Surrogate-model predictions (not first-principles results).

With ML-r2SCAN meta-GGA, we obtain for the cesium copper titanium fluoride Cs₂Cu₃TiF₁₂ (P2₁/c, #14) a hole mass of 17.1 m_e.
Calculations on HfScPIn (P6₃mc, #186) with ML-r2SCAN meta-GGA yield a plasma frequency of 3.47 eV.